compound & space group & case & functional & ionisation energy [eV] \\
\hline
triclinic NH$_4$Zn$_4$RhZr$_3$F$_{24}$ (110) & No. 1 & from the bulk band edges & ML-r2SCAN & 7.5 \\